These calculated values have been blurred a little, so none is exact

monoclinic HfO2, In on Hf's site next to Zr on Hf's site
functional: approximate HSE06
complex binding energy, In_Hf(-1) + Zr_Hf(0) → In_Hf–Zr_Hf(-1): -0.04 eV